crystal  space group  functional  Curie-Weiss temperature θCW [K]
Ni6MnSn2  P-62m  ML-r²SCAN  411